Within ML-HSE06, Ba4H10Ru in No. 65 is found to have a predicted band gap of 2.57 eV.
ordered Mg0.6Hg0.4Sc2Se4 in No. 121 was studied in ML-HSE06, where its predicted band gap equals 1.64 eV.
ordered NaSn0.5Ge0.5I1.5Br1.5 in No. 2 was studied in ML-HSE06, where its predicted band gap equals 2.41 eV.
Within ML-DD-r2SCANH with spin-orbit coupling, Cl4CsTl in No. 19 is found to have a predicted band gap of 5.13 eV.
Within ML-HSE06, C12H8FeN2 in P21/m is found to have a predicted band gap of 3.42 eV.
Within ML-HSE06, AlO6Pt3 in No. 137 is found to have a predicted band gap of 0.00 eV.
CaCrN3Sr2 in No. 63 was studied in ML-HSE06, where its predicted band gap equals 0.84 eV.
Within ML-HSE06, Au2Ba2N7O8Sn in No. 173 is found to have a predicted band gap of 0.91 eV.
Within ML-HSE06, PtS6SbV in No. 2 is found to have a predicted band gap of 1.08 eV.
Within ML-HSE06, C12H12Br2Cl2CuB2 in No. 2 is found to have a predicted band gap of 2.85 eV.
BaSr2Ag3Ir3F18 in P-31c was studied in ML-HSE06, where its predicted band gap equals 3.55 eV.
Within ML-HSE06, Au3La9S21Tm2 in No. 62 (remark: 4f levels left out) is found to have a predicted band gap of 1.43 eV.
Mo3Se2S20 in P1 was studied in ML-HSE06, where its predicted band gap equals 2.45 eV.
Within ML-HSE06, Cl2H18O2Se16Sn in No. 2 is found to have a predicted band gap of 2.28 eV.
Within ML-HSE06, LiLa2Ga15Ag4Te28 in P21 is found to have a predicted band gap of 1.38 eV.
H8Sr2Th in No. 71 was studied in ML-HSE06, where its predicted band gap equals 2.64 eV.
Within ML-HSE06, AsCoO6Sn2 in No. 146 is found to have a predicted band gap of 2.57 eV.
Gd4Bi2O9 in P-3m1 was studied in ML-HSE06, where its predicted band gap equals 3.45 eV.
Within ML-HSE06, Ca2FeGeP in No. 36 is found to have a predicted band gap of 0.00 eV.
Within ML-HSE06, HgK2Se2 in No. 92 is found to have a predicted band gap of 2.55 eV.
Within ML-HSE06, GeLi2O4SiSr3 in No. 74 is found to have a predicted band gap of 1.08 eV.
Ac4Be3O9 in No. 39 was studied in ML-HSE06, where its predicted band gap equals 5.16 eV.
Within ML-HSE06, NaMnP2O7 in P21 is found to have a predicted band gap of 3.10 eV.
Within ML-GW (G₀W₀@r2SCAN), Sr2Mg3S5 in Cm is found to have a predicted band gap of 4.37 eV.